Machine-learning estimates, not calculations

orthorhombic SrZrO3(101) on a cubic Li2S(110) substrate was studied in ML-r2SCAN+rVV10, where its work of separation W_sep equals 1.2 J/m^2. Within ML-r2SCAN+rVV10, hexagonal Hf2S(0001) on a zinc-blende ZnTe(111)B substrate (remark: this method failed a lab check: work of separation) is found to have a work of separation W_sep of 2.3 J/m^2. MoB2(10−14) with a Nb(110) overlayer was studied in ML-r2SCAN+rVV10 (remark: this method has passed no lab check, and failed one on pairs that react), where its work of separation W_sep equals 5.1 J/m^2. β-silicon nitride-type Si3N4(10−10) with a CoAl(110) overlayer was studied in ML-r2SCAN+rVV10 (remark: this method failed its lab check), where its work of separation W_sep equals 2.1 J/m^2. Within ML-r2SCAN+rVV10, Bi2O3(010) with a Ga(010) overlayer (remark: this method failed a lab check: a work of adhesion's change between two substrates) is found to have a work of separation W_sep of 0.9 J/m^2. hexagonal Nb2GaC(10-10) on an orthorhombic Ni2Ge(101) substrate was studied in ML-r2SCAN+rVV10, where its work of separation W_sep equals 2.5 J/m^2. SnSe(010) [Cmcm] on a defect chalcopyrite ZnIn2Te4(100) substrate was studied in ML-r2SCAN+rVV10, where its work of separation W_sep equals 0.3 J/m^2. cubic CoSi(111) on a TiO2(101) [P4_2/mnm] substrate was studied in ML-r2SCAN+rVV10 (remark: this method failed a lab check: work of separation), where its work of separation W_sep equals 1.6 J/m^2. Within ML-r2SCAN+rVV10, cubic Rb2PbCl6(110) on a rhombohedral GaF3(10-14) substrate is found to have a work of separation W_sep of 0.5 J/m^2. Within ML-r2SCAN+rVV10, tetragonal NaMgAs(101) on a hexagonal SrP(10-10) substrate is found to have a work of separation W_sep of 0.9 J/m^2. Within ML-r2SCAN+rVV10, orthorhombic V2C(010) on a trigonal MgBr2(0001) substrate (remark: this method failed a lab check: work of separation) is found to have a work of separation W_sep of 0.6 J/m^2. rhombohedral Pd20Te7(01-12) on a rhombohedral NaLuS2(10-14) substrate was studied in ML-r2SCAN+rVV10 (remark: this method failed a lab check: work of separation), where its work of separation W_sep equals 1 J/m^2.